Approximate values: calculated results with some random noise added.

If you need the segregation energy at the most favorable site for Zr solute in Pd at 850 K, approximate DFT (r2SCAN) gives -0.4 eV.
We consider Mg solute in Ti at 900 K, for which the approximate DFT (r2SCAN) segregation energy at the most favorable site is about 0.06 eV.
Density functional theory with approximate DFT (r2SCAN) puts the segregation energy at the most favorable site for Ag solute in Ir at 850 K at about -1.3 eV.
As for Sb in Au at 600 K, the segregation energy at the most favorable site with approximate DFT (r2SCAN) comes out at -0.53 eV.
